Surrogate-model predictions

compound & symmetry & system & functional & result \\
\hline
HfZrO4 & Pc & C atom at an interstitial site beside Ti at a Hf site, an ordered alloy & ML-estimated HSE06 & reaction energy gain for Ti_Hf(0) + C_i(-2) → Ti_Hf–C_i(-2) 0.79 eV \\
θ-Al2O3 & - & Hf_Al substitutional defect with the Zn_Al substitutional defect as its nearest neighbour & estimated HSE06 & binding energy evaluated at mid-gap 0.68 eV \\
zinc-blende GaP & - & C_i defect and F substituting for P side by side & ML-predicted HSE06 & binding energy (positive if they attract) (F_P(0) + C_i(0) → F_P–C_i(0)) 2.88 eV \\
bixbyite In2O3 & - & Br on O's site next to a vacancy of O & ML-predicted HSE06 & charge-conserving binding energy for Br_O(+1) + v_O(+1) + e⁻ → Br_O–v_O(+1) 0.2 eV \\